Machine-learning estimates for materials that may not exist (not first-principles results)

Q: What does ML-HSE give for Eu2PdO4 [Cmce]?
A: The predicted Eg is 0.9 eV.

Task: estimate the ML-r²SCAN+D3 result for a-S-Si-Ge-As (27 at.% Si, 25 at.% Ge and 3 at.% As, balance S) (remark: a learned potential made the glass).
Answer: energy of formation per atom -0.3 eV atom⁻¹

Q: What does ML-r²SCAN with HSE06 band edges give for Zr substituting for Sc in ScVO4 [I41/a, no. 88] (remark: further charges may be stable)?
A: The trap level Et − Ev (1+/0) is 3.1 eV.

Task: estimate the ML-HSE result for GdBW3O12 [P-421m, no. 113].
Answer: predicted Eg 5.6 eV

Task: estimate the ML-r²SCAN result for tantalum in palladium at 500 K.
Answer: ΔG_seg at grain boundaries -0.1 eV

Q: What does ML-r²SCAN give for Ba2YScO5 [Cmc21, no. 36] (at 300 K)?
A: The κ_lat without phonon-isotope scattering is 3.2 W m⁻¹ K⁻¹.

Q: What does ML-r²SCAN give for the (100) surface of GaIrSn [P42/mmc, no. 131]?
A: The WF is 4.5 eV.

Q: What does ML-r²SCAN with hybrid band edges give for amorphous La0.8Zr0.2O1.6 on GaN (remark: a learned potential made the glass; this method failed a lab check)?
A: The conduction band discontinuity (barrier for electrons) is 1.8 eV.

Task: estimate the ML-r²SCAN result for TiScSi [I4/mmm].
Answer: bulk elastic modulus 103 GPa

Task: estimate the ML-HSE result for Be26GeO27 [F-43m, no. 216].
Answer: predicted Eg 4.1 eV

Q: What does ML-r²SCAN give for the IrTl–a-HfO2 interface, with 7 O/nm² at the interface (remark: a learned potential made the glass)?
A: The unrelaxed work of separation is 2.0 J/m2.

Q: What does ML-r²SCAN give for Ni2PdS6 [P-3, no. 147]?
A: The predicted Eg is 0.0 eV.

Task: estimate the ML model of the study of adsorption in HSE06 (starting from r²SCAN+rVV10's structures) result for the (001) surface of CaMgNi2 [Amm2, no. 38].
Answer: HSE06 adsorption energy of O -1.3 eV

Task: estimate the ML-r²SCAN result for amorphous Ta93Ir7 oxide (remark: a learned potential made the glass).
Answer: zero-frequency dielectric constant 19

Task: estimate the ML-HSE result for F substituting for O in MgPdPt2O6 [Cmmm, no. 65] (remark: further charges may be stable).
Answer: trap level Et − Ev (0/1−) 1.7 eV

Task: estimate the ML-r²SCAN with HSE06 band edges result for interstitial Ra in RaBaWO5 [C2/m, no. 12] (in the growth that favours it most) (remark: further charges may be stable).
Answer: midgap formation energy 2.4 eV

Task: estimate the ML-r²SCAN+rVV10 with HSE06 band edges result for a W(110) coating on Na2O(110) (antifluorite structure).
Answer: n-type Schottky barrier 0.0 eV

Task: estimate the ML-HSE result for CoMnB2O5 [P-1].
Answer: ΔEf -2.2 eV atom⁻¹

Task: estimate the ML-r²SCAN+rVV10 result for CdAl2Te4 [Pmn21, no. 31] (remark: without LO-TO splitting).
Answer: highest-frequency Γ mode without LO–TO splitting 356 cm^-1

Q: What does ML-r²SCAN give for the MgPb–a-Al2O3 interface, with 7 O/nm² at the interface (remark: a learned potential made the glass)?
A: The unrelaxed work of separation is 3.1 J/m2.

Q: What does ML-r²SCAN+rVV10 give for Al10Te3As3Se3N3 [Pmm2, no. 25] (at 300 K)?
A: The κ_lat without phonon-isotope scattering is 15 W m⁻¹ K⁻¹.

Q: What does ML-r²SCAN, without spin-orbit coupling, averaged at 300 K, over all directions give for Te2S [P21/c]?
A: The average hole effective mass is 0.5 m0.

Q: What does ML-HSE06 with spin–orbit coupling give for the InAs0.875Sb0.125–In0.75Al0.25As heterointerface on a (001) GaSb substrate (remark: this method failed a lab check)?
A: The conduction band offset Ec(second layer) − Ec(first layer) is 0.3 eV.

Q: What does ML-r²SCAN give for AlP(110) covered by Nb3Te?
A: The interfacial energy σ is 0.8 J/m2.